These calculated values have been blurred a little, so none is exact

| compound | case | functional | remark | energy barrier for diffusion (excluding formation) (along [0 0 1]) [eV] |
|---|---|---|---|---|
| monoclinic HfO2 | In on Hf moving with a neighbouring V_Hf in charge state -5 | approximate r2SCAN | The guest and the vacancy have formal charges of one sign, so they may repel, and be kept together only by the definition | 3.12 |